1. (101) Fr4O5Te surface (space group I4): ML-r2SCAN+rVV10 E_vac − E_VBM 3.02 eV
2. W2B on a GaN(0001) substrate: ML-r2SCAN meta-GGA γ_int 2.61 J/m²
3. Ir3Ti on amorphous HfSiO4 with 2 O/nm² between them: ML-r2SCAN meta-GGA (remark: a learned potential made the glass; this method failed a lab check) effective metal work function 5.01 eV
4. Y(HSO4)3·H2O (space group P-1), one hydrogen and one yttrium atom with their lattice sites swapped, charge: 0: ML-r2SCAN meta-GGA swap energy ΔE_swap for two nearby atoms 2.23 eV
5. Ca2Ga3Si3O12F (space group P21/m): ML-r2SCAN, quasi-harmonic to first order mean linear thermal expansion coefficient at 300 K from r2SCAN 5.0 ppm/°C
6. monoclinic Ba2Bi2O5(100) grown on tetragonal Ba2OTe(001), fit 2: ML-r2SCAN+rVV10 (remark: this method failed a lab check) work of interfacial separation 0.40 J/m²
7. CaBi2O4 (space group C2/c), substitutional K on the O site (K_O), in the growth regime where the defect forms most readily: ML-r2SCAN with HSE06 band edges (remark: further charges may be stable) midgap formation energy 1.92 eV
8. Ag2CdSiS4 (space group I-42m, tetragonal), substitutional Pr on the Ag site: an ML model of the study of a defect (r2SCAN, against HSE06's band edges) (remark: further charges may be stable) defect formation enthalpy at mid-gap E_F under the growth conditions most favourable to the defect 2.25 eV
9. amorphous Si87Ba9B2Y2 oxynitride with 22% N: ML-r2SCAN+rVV10 (remark: a learned potential made the glass) gravimetric density 2.84 g/cm3
10. amorphous As62Sr21La17 oxynitride with 32% N: ML-HSE06 hybrid DFT (remark: a learned potential made the glass) predicted E_g including tail states 3.61 eV
11. cubic AlP(110) grown on InSe(0001) (P63/mmc): ML-r2SCAN+rVV10 (remark: this method failed a lab check) work of interfacial separation 0.22 J/m²
12. LaGd15Bi16O48 (space group R3): ML-r2SCAN meta-GGA average linear thermal expansion coefficient at 300 K 6.8 ppm/°C
13. Fe(110) on top of TeO2(101): ML-r2SCAN+rVV10 with HSE06 band edges electron Schottky barrier 1.82 eV
14. (001) K3Nb3Bi4Mo6O33 surface (space group I212121): ML-r2SCAN meta-GGA E_surf 0.41 J/m²
15. Ag2MgBe3Ga2Se8 (space group P1), Se vacancy: ML-r2SCAN with HSE06 band edges (remark: further charges may be stable) (-/0) level relative to the valence band maximum 2.20 eV
16. La3SbS3 (space group P213): ML-r2SCAN meta-GGA B_0 62 GPa
17. (103) Li3Cl2F surface (space group I4/mmm): ML-r2SCAN meta-GGA E_vac − E_VBM 7.15 eV
18. Cu(001) on top of CaF2(111): ML-r2SCAN+rVV10 with HSE06 band edges electron Schottky barrier 3.70 eV
19. K0.5Ag0.5Ta0.75Nb0.25O3/CaSnO3 heterojunction, coherently strained to (001)-oriented SrTiO3: an ML model of a dielectric-dependent hybrid+SOC (remark: this method failed a lab check) conduction band discontinuity ΔE_c (positive if higher in the second layer) 0.97 eV
20. rhombohedral RbErO2(10-14)/cubic Ge(100) heterojunction: ML-r2SCAN+rVV10 with HSE06 band edges (remark: 4f levels left out) valence band discontinuity ΔE_v (positive if higher in the film) -3.18 eV
21. amorphous SiO2/HfO2 with an oxide layer of 50% Ta and 50% Sr, at 10.9×10¹⁴ cations/cm²: ML-r2SCAN meta-GGA (remark: a learned potential made the glass; this method failed a lab check; the HfO2 is largely crystalline) threshold voltage shift ΔV_th -0.656 V
22. Mo3S4 on 6H-SiC(0001): ML-r2SCAN meta-GGA γ_int 1.90 J/m²
23. Hf3ZrSb (space group Cm), (100) surface: ML-r2SCAN meta-GGA E_surf 1.56 J/m²
24. Ir(001) on LaPO4(001) (monazite structure): ML-r2SCAN+rVV10 (remark: this method failed a lab check) work of separation (WoS) 1.07 J/m²
25. Zr16Zn14InAg2Sn7 (space group Cm): ML-r2SCAN meta-GGA E_form -0.41 eV atom⁻¹
26. amorphous Ge25As10Si11Se49S5: ML-r2SCAN+D3 (remark: a learned potential made the glass) formation energy per atom -0.20 eV atom⁻¹
27. AgZn2InTe4 (space group I-42m), substitutional Ca on the In site (Ca_In): ML-HSE06 hybrid DFT (remark: further charges may be stable) (-/0) level relative to the valence band maximum 0.05 eV
28. non-crystalline aluminum silicon yttrium oxynitride (Si/(Al+Si+Y) = 0.26, Y/(Al+Si+Y) = 0.19, N/(N+O) = 0.05): ML-HSE06 hybrid DFT (remark: a learned potential made the glass) predicted E_g including tail states 4.96 eV
29. monoclinic BiVO4(010)/monoclinic ScAl3N4(010) [wurtzite (11-20)] heterojunction: ML-r2SCAN+rVV10 with HSE06 band edges valence band discontinuity ΔE_v (positive if higher in the film) -0.21 eV
30. tetragonal InGaP2(112) [zincblende (110)]/cubic CdTe(110) heterojunction: ML-r2SCAN+rVV10 with HSE06 band edges valence band discontinuity ΔE_v (positive if higher in the film) 0.12 eV
31. melilite-type Ba2ZnGe2OS6: ML-r2SCAN meta-GGA (remark: without LO-TO splitting) highest-frequency Γ mode without LO–TO splitting 661 cm^-1
32. Tl(0001) on top of MgGa2O4(001): ML-r2SCAN+rVV10 (remark: this method failed a lab check) work of separation (WoS) 0.50 J/m²